Estimates for ideal, clean interfaces

1. La(001) on VN(001) (rock salt structure): ML-estimated r2SCAN+rVV10 (remark: this method has passed no lab check, and failed one on pairs that react) work of separation W_sep 2 J/m²
2. cubic Na (110) on a hexagonal Cd (10-10) substrate: ML-estimated r2SCAN+rVV10 work of separation W_sep 0.9 J/m²
3. cubic ZrW2 (110) on a cubic Al (100) substrate: ML-estimated r2SCAN+rVV10 work of separation W_sep 4.3 J/m²
4. P63/mmc Co(0001) on I4/mmm VNi3(101): ML-estimated r2SCAN+rVV10 work of separation W_sep 5.1 J/m²
5. cubic Dy2O3 (110) on a cubic Rb2S (110) substrate: ML-estimated r2SCAN+rVV10 work of separation W_sep 0.9 J/m²
6. tetragonal WSi2 (101) on an orthorhombic ZrSi2 (021) substrate: ML-estimated r2SCAN+rVV10 work of separation W_sep 2.8 J/m²
7. orthorhombic Cr3C2 (001) on a cubic CoGa (110) substrate: ML-estimated r2SCAN+rVV10 work of separation W_sep 4 J/m²
8. orthorhombic SrSn (111) on a trigonal Co2AlSi2 (0001) substrate: ML-estimated r2SCAN+rVV10 work of separation W_sep 1.7 J/m²
9. Im-3m Ta(110) on Pnma SrSnO3(001): ML-estimated r2SCAN+rVV10 (remark: this method failed a lab check: work of separation) work of separation W_sep 4.2 J/m²
10. cubic TaC (100) on a hexagonal Pr (0001) substrate: ML-estimated r2SCAN+rVV10 work of separation W_sep 2.4 J/m²
11. cubic Fe3Al (110) on a cubic CaO (100) substrate: ML-estimated r2SCAN+rVV10 (remark: this method failed a lab check: work of separation) work of separation W_sep 1.3 J/m²
12. orthorhombic Nb2B3 (010) on a rhombohedral CrGeTe3 (0001) substrate: ML-estimated r2SCAN+rVV10 (remark: this method failed a lab check: work of separation) work of separation W_sep 2 J/m²
13. hexagonal Er (0001) on an orthorhombic PdSi (111) substrate: ML-estimated r2SCAN+rVV10 work of separation W_sep 3.5 J/m²
14. hexagonal Ti3Al (10-10) on a tetragonal CuAl2 (110) substrate: ML-estimated r2SCAN+rVV10 work of separation W_sep 3.4 J/m²
15. P4/nmm LaCuOSe(101) on Pnma BiCuS2(001): ML-estimated r2SCAN+rVV10 work of separation W_sep 0.7 J/m²
16. hexagonal WC (11-20) on an orthorhombic NiB (010) substrate: ML-estimated r2SCAN+rVV10 work of separation W_sep 4.1 J/m²